# Machine-learning estimates for possibly hypothetical materials

With ML-HSE, we obtain for CdSiTe₃ (P4₂/mnm, no. 136) a predicted electronic band gap of 1.65 eV.
With ML-r²SCAN, we obtain for 6H-SiC (0001) with a RhO₂ overlayer an interfacial energy σ of -4.77 J/m².